Surrogate-model predictions

compound	theory	remark	result
I4/mmm Ca4Sb2O(001) on Pm-3m Ca3SnO(100)	ML-r2SCAN+rVV10	-	ideal work of separation (W_sep) 0.9 J/m2
Fd-3m PrMg2(110) on Fm-3m InTe(110)	ML-r2SCAN+rVV10	-	ideal work of separation (W_sep) 1.99 J/m2
tetragonal Zr₃GeO₈(101) on top of cubic KHgF₃(110)	ML-r2SCAN+rVV10	-	ideal work of separation (W_sep) 1.77 J/m2
Pbca ZnSb(010) on P42/ncm AuBr(001)	ML-r2SCAN+rVV10	-	ideal work of separation (W_sep) 0.19 J/m2
SiO₂(100) (P4₁2₁2) on top of cubic GaSb(110)	ML-r2SCAN+rVV10	-	ideal work of separation (W_sep) 1.58 J/m2
CsCl-type HoHg(100) on top of trigonal HfS₂(0001)	ML-r2SCAN+rVV10	this method failed a lab check: work of separation	ideal work of separation (W_sep) 2.16 J/m2
Pm-3m YPt3(111) on Immm CsS(010)	ML-r2SCAN+rVV10	this method failed a lab check: work of separation	ideal work of separation (W_sep) 1.34 J/m2
tetragonal Ta₄N₅(001) on top of CsCl-type TbZn(100)	ML-r2SCAN+rVV10	-	ideal work of separation (W_sep) 3.25 J/m2
rhombohedral AlF₃(0001) on top of triclinic In₄Sn₃O₁₂(001)	ML-r2SCAN+rVV10	-	ideal work of separation (W_sep) 1.88 J/m2
NiAl(110) on Sr₂TiO₄(001)	ML-r2SCAN+rVV10	this method failed a lab check: a work of adhesion's change between two substrates	separation work 1.05 J/m2
cubic SnF₃(100) on top of cubic InAs(100)	ML-r2SCAN+rVV10	-	ideal work of separation (W_sep) 0.61 J/m2
cubic LaSn₃(100) on top of cubic V₃Si(111)	ML-r2SCAN+rVV10	-	ideal work of separation (W_sep) 3 J/m2
cubic V₃Sn(100) on top of delafossite PtCoO₂(11-20)	ML-r2SCAN+rVV10	-	ideal work of separation (W_sep) 3.97 J/m2
tetragonal TiAl(001) on top of tetragonal Ti₂N(111)	ML-r2SCAN+rVV10	-	ideal work of separation (W_sep) 4.83 J/m2
half-Heusler YNiSb(110) on top of orthorhombic RuSb₂(110)	ML-r2SCAN+rVV10	-	ideal work of separation (W_sep) 1.86 J/m2
Fm-3m Pd(100) on Fd-3m MgIn2S4(100)	ML-r2SCAN+rVV10	this method failed a lab check: work of separation	ideal work of separation (W_sep) 2.07 J/m2
Pm-3m PrMg(100) on Pnma CaH2(011)	ML-r2SCAN+rVV10	this method failed a lab check: work of separation	ideal work of separation (W_sep) 1.12 J/m2
hexagonal MoSe₂(0001) on top of spinel ZnCr₂O₄(111)	ML-r2SCAN+rVV10	-	ideal work of separation (W_sep) 0.31 J/m2
Ba(110) on Ga-terminated Ti₂GaC(0001)	ML-r2SCAN+rVV10	this method has passed no lab check, and failed one on pairs that react	separation work 1.87 J/m2
Pt(111) on HfN(001)	ML-r2SCAN+rVV10	this method has passed no lab check, and failed one on pairs that react	separation work 4.55 J/m2
P4/mmm FePd(101) on P-421m AgYTe2(100)	ML-r2SCAN+rVV10	this method failed a lab check: work of separation	ideal work of separation (W_sep) 1.46 J/m2
Im-3m Nb(111) on Fm-3m Co2FeSi(100)	ML-r2SCAN+rVV10	-	ideal work of separation (W_sep) 5.02 J/m2
Fm-3m Ir(110) on I4/m Nb5Te4(100)	ML-r2SCAN+rVV10	-	ideal work of separation (W_sep) 1.93 J/m2
Au(001) on LaGaO₃(120)	ML-r2SCAN+rVV10	this method failed a lab check: a work of adhesion's change between two substrates	separation work 0.89 J/m2